{"formula": "In0.5625Al0.25Ga0.1875As/In0.125Al0.875As0.5625Sb0.4375 heterostructure on InP(110)", "xc": "ML-HSE06 with spin–orbit coupling", "remark": "this method failed a lab check", "electron barrier from the first layer into the second [eV]": 0.6}
{"formula": "Hf3BSe2", "sg": "P63/mmc, no. 194", "xc": "ML-r2SCAN", "plasma frequency [eV]": 3.7}
{"formula": "TiPd3Au4", "sg": "Immm", "case": "(011) surface", "xc": "ML-r2SCAN", "surface energy [J/m2]": 1.4}
{"formula": "BiScCo", "sg": "P213, no. 198", "case": "(100) face", "xc": "ML-r2SCAN+rVV10", "surface energy [J/m2]": 1.1}
{"formula": "a-Te44Ge43As13", "xc": "ML-r2SCAN with HSE06's shift", "remark": "a learned potential made the glass; this method failed a lab check", "predicted Tauc gap [eV]": 0.4}
{"formula": "Cu12MgGd14Rb6S31", "sg": "I4/m, no. 87", "xc": "ML-HSE06", "predicted band gap [eV]": 2.1}
{"formula": "orthorhombic Rb2S3(010)/orthorhombic antiperovskite Ba3GeO(010) heterojunction, fit 2", "xc": "ML-r2SCAN+rVV10 with HSE06 band edges", "valence offset (film less substrate) [eV]": -2.0}
{"formula": "LaPt5 on AlGaN2(0001)", "xc": "ML-r2SCAN with HSE06 band edges", "remark": "this method failed a lab check", "electron barrier [eV]": 1.9}